1. Pd2Ga/H-terminated diamond(001): ML-r2SCAN with HSE06 band edges (remark: this method failed a lab check) electron Schottky barrier 4.91 eV